Values estimated by a neural network for real and hypothetical materials

Calculations on CoF3In (P3, trigonal) with ML-r²SCAN+U+rVV10 yield a bulk modulus of 39 GPa. With ML-r²SCAN+rVV10, we obtain for Al2Mg2S5 (P-3m1, trigonal) a bulk modulus of 42 GPa. With ML-DFT (r2SCAN), we obtain for Ba3MgO6Te (R-3c, rhombohedral) a bulk modulus of 90 GPa. Calculations on Ni12P7Zr2 (P-6, hexagonal) with ML-DFT (r2SCAN) yield a bulk modulus of 206 GPa. With ML-DFT (r2SCAN), we obtain for La6PtIn2 (P-62m) a bulk modulus of 40 GPa. Calculations on Ge8La2Pt9Rh4Sr4 (Fmm2, orthorhombic) with ML-DFT (r2SCAN) yield a bulk modulus of 124 GPa. With ML-DFT (r2SCAN), we obtain for AgF6TeV (P-31c, trigonal) a bulk modulus of 31 GPa. Calculations on F6NiZr (R-3, rhombohedral) with ML-DFT (r2SCAN) yield a bulk modulus of 14 GPa. With ML-DFT (r2SCAN), we obtain for AlAu4Mg2Zr2 (Cmmm, orthorhombic) a bulk modulus of 115 GPa. With ML-DFT (r2SCAN), we obtain for CoPd8Si2 (C2/m, monoclinic) a bulk modulus of 171 GPa. Calculations on Se8SiV4 (F-43m, cubic) with ML-r²SCAN+rVV10 yield a bulk modulus of 60 GPa. With ML-DFT (r2SCAN), we obtain for Ga2LaRh (Cmcm, orthorhombic) a bulk modulus of 89 GPa. With ML-DFT (r2SCAN), we obtain for La2Nb2Ni3Ge4Pt (P-6m2) a bulk modulus of 138 GPa. Calculations on Nb3Zn (Fm-3m, cubic) with ML-DFT (r2SCAN) yield a bulk modulus of 164 GPa. With ML-DFT (r2SCAN), we obtain for Y3Hf16Mg12Ag17Pd6 (Pm) a bulk modulus of 97 GPa. Calculations on Cr7Mn3 (C2/m, monoclinic) with ML-DFT (r2SCAN) yield a bulk modulus of 84 GPa.